# Learned estimates of DFT results for known or invented materials

YNC (#19); ML-r2SCAN; bulk modulus B0 117 GPa
Al0.75In0.25N/Ga0.5Al0.5N heterojunction grown on ZnO(0001); ML-HSE06 with spin–orbit coupling (remark: this method failed a lab check); conduction band lineup (Al0.5Ga0.5N measured from In0.25Al0.75N) 0.42 eV
YCuOS (#129), (100) surface plane, from the bulk band edges; ML-HSE06; ionisation energy 4.63 eV
Cs2SrF4 (Pbam); ML-r2SCAN; estimated bandgap energy 6.27 eV
Ca3MgC (Pm-3m), (110) surface; ML-r²SCAN+rVV10; workfunction 2.77 eV
RbTl2ScCl6 (#14); ML-HSE06; estimated bandgap energy 4.98 eV
Ti3Te2 (#63), (130) surface plane; ML-r2SCAN; workfunction 3.79 eV
antifluorite magnesium silicide, (110) surface plane, from the bulk band edges; ML-HSE06; ionisation energy 3.99 eV
ScRhPd2 (#123); ML-r2SCAN; estimated bandgap energy 0.00 eV
crystalline MoTiN2 deposited on amorphous HfO2, with 2 O/nm² at the interface; ML-r2SCAN (remark: a learned potential made the glass); work of separation with slabs frozen at the interface geometry 3.54 J/m²
BaSrCoCu3As4 (#12); ML-r2SCAN; ΔEf -0.62 eV atom⁻¹
Dy2CAlO6 (P21/c); ML-r2SCAN (remark: 4f levels left out); estimated bandgap energy 3.03 eV
amorphous Ta34Y33Si33 oxide; ML-r2SCAN (remark: a learned potential made the glass); estimated gap with tail states 4.04 eV
Mg2W3O8 (#198), W-site Co; ML-DD-RSH-CAM (remark: further charges may be stable); acceptor ionization energy (0/-1) 1.49 eV
Cu2Mg(AsO4)2 (#2); ML-HSE06; high-frequency dielectric constant ε∞ 3.28
Ga6AgPPbS10 (#14); ML-r2SCAN; G-modulus 19.4 GPa
K3Li2AlF9 (P-3m1); ML-r2SCAN (remark: without LO-TO splitting); ω_max(Γ) 585 cm^-1
amorphous Ti47Al35Hf18 oxide; ML-r²SCAN+rVV10 (remark: a learned potential made the glass); formation energy per atom -3.36 eV atom⁻¹
CrFeCoO4 (#63), (010) surface plane, from the bulk band edges; ML-r²SCAN+U; ionisation energy 6.66 eV
BaAg2Cu2 (#62), (101) surface plane; ML-r2SCAN; γ_surf 0.71 J/m²
CuAu(110)/InS(101); ML-r²SCAN+rVV10 (remark: this method failed a lab check); interface separation energy 1.36 J/m²
melt-quenched amorphous SiO2-SrO-Al2O3-La2O3 (37.3 mol% SrO, 15.1 mol% Al2O3 and 5.4 mol% La2O3, balance SiO2); ML-r2SCAN (remark: a learned potential made the glass); estimated gap with tail states 4.26 eV
Sc2ZrTaN5 (#2); ML-r2SCAN; electron band mass 0.50 m₀
amorphous Zr0.8Sm0.2O1.38N0.35 deposited on Ge7Sn; ML-r²SCAN with hybrid band edges (remark: a learned potential made the glass; this method failed a lab check; 4f levels left out); electron injection barrier 2.22 eV
ordered ZnSnSb1.5As0.5 (#5), Sn-site Fe; an ML model of the study of a defect (r²SCAN+rVV10, against HSE06's band edges) (remark: further charges may be stable); defect formation energy E_f (EF at midgap, most favorable chemical potentials) 1.39 eV
melt-quenched amorphous Al2O3/SiO2-doped MgO (10.5 mol% Al2O3 and 6.6 mol% SiO2); an ML model of a learned potential; density ρ 2.90 g/cm^3
RuOsTe4 (#18), (102) surface plane; ML-r²SCAN+rVV10; γ_surf 1.30 J/m²
melt-quenched amorphous Ga64Mn22S14; ML-r²SCAN+rVV10 (remark: a learned potential made the glass); Young's modulus 74 GPa
amorphous Si84Cu16 oxynitride with 48% N; ML-r²SCAN with HSE06's shift (remark: a learned potential made the glass; this method failed a lab check); estimated band gap energy by the Tauc method 4.13 eV
crystalline IrNi deposited on amorphous ZrO2, with 4.5 O/nm² at the interface; ML-r2SCAN (remark: a learned potential made the glass; this method failed a lab check); effective gate work function φm,eff 5.31 eV
Ga2VMg (#225), (100) surface plane; ML-r2SCAN; workfunction 3.89 eV
Ba3Nb4Cu2 (#12); ML-r2SCAN; bulk modulus B0 32.5 GPa